A fitted model's guesses for known or invented materials (not simulated directly):

crystal & symmetry & theory & elastic constant (C12) [GPa] \\
\hline
Mn$_{2}$Ga$_{3}$N$_{5}$ & Immm & ML-DFT-r2SCAN & 119 \\
Pd$_{13}$Ag$_{2}$In$_{5}$CaBa$_{3}$ & P-6m2 & ML-DFT-r2SCAN & 65 \\